Estimated by a model fitted to DFT

ML-predicted HSE06 gives P on the Si sublattice immediately neighbouring the Ag_Si substitutional defect in α-quartz SiO2 a complex binding energy for total charge 0 of 1.8 eV. surrogate HSE06 gives the Li_i defect with Sn substituting for In as its nearest neighbour in bixbyite In2O3 a binding energy (positive if they attract) (Sn_In(+1) + Li_i(+1) → Sn_In–Li_i(+2)) of -0.35 eV. ML-HSE06 gives a single B atom replacing Hf next to a single H interstitial in m-HfO2 a stabilization energy of the pair in B_Hf(-2) + H_i(-1) → B_Hf–H_i(-3) of 0.69 eV. ML-HSE06 predicts that the 1NN complex of an interstitial Na atom with an extra Cu atom between lattice sites in α-Al2O3 has a pair binding energy for a Fermi level at the valence band's top of -0.9 eV. surrogate HSE06 predicts that the Sr_Mo-Cl_i pair in molybdenite (MoS2) (P63/mmc) has a binding energy (positive if they attract) (Sr_Mo(-2) + Cl_i(+1) → Sr_Mo–Cl_i(-1)) of 1.43 eV. ML-estimated HSE06 gives substitutional lanthanum on the gallium sublattice paired with a Na_Ga substitution in beta-Ga2O3 (C2/m) a neutral complex dissociation energy of 0.63 eV. estimated HSE06 predicts that N at an interstitial site directly beside Fe substituting for W in bulk 2H-WSe2 has a reaction energy gain for Fe_W(0) + N_i(-1) → Fe_W–N_i(-1) of 0.76 eV. ML-predicted HSE06 predicts that substitutional N on the C site as a nearest neighbour of the Al_Si substitutional defect in 3C-SiC (F-43m) has a binding energy in the neutral charge state of 2.94 eV. ML-predicted HSE06 predicts that substitutional Be on the Al site and a single P atom replacing Al on neighbouring sites in wurtzite AlN has a binding energy associated with Be_Al(-1) + P_Al(0) → Be_Al–P_Al(-1) of 0.28 eV. estimated HSE06 predicts that the Li interstitial adjacent to a single C atom replacing Ga in wurtzite GaN has a pair binding energy for a Fermi level at mid-gap of 0.32 eV. estimated HSE06 gives the first-neighbour pair formed by substitutional K on the Zr site and a single N atom replacing O in Hf0.5Zr0.5O2 in hafnia's polar orthorhombic form, with Hf and Zr in alternate (001) planes a neutral complex dissociation energy of 3.55 eV. ML-predicted HSE06 gives P on the N sublattice with P substituting for N as its nearest neighbour in h-BN (P63/mmc) a fixed-charge binding energy for P_N(+1) + P_N(+1) → P_N–P_N(+2) of 1.06 eV. ML-predicted HSE06 predicts that the Ga_Si-Se_O pair in sinoite (Si2N2O) has a reaction energy gain for Ga_Si(-1) + Se_O(+1) → Ga_Si–Se_O(0) of 1.45 eV. surrogate HSE06 predicts that the nearest-neighbour pair of substitutional Ga on the Si site and Ba at a site normally held by Ge in zinc-blende SiGe (F-43m) (an ordered alloy) has a stabilization energy of the pair in Ba_Ge(0) + Ga_Si(-1) → Ba_Ge–Ga_Si(-1) of 0.48 eV. ML-HSE06 predicts that the La_Ga substitutional defect as a nearest neighbour of a single Ag atom replacing In in CuAu-I ordered InGaAs2 (an ordered alloy) has a binding energy (positive if they attract) (Fermi level at the valence band's top) of 0.2 eV. surrogate HSE06 predicts that interstitial Cu next to interstitial H in rock-salt MgO has a pair binding energy at total charge +2 of -0.03 eV.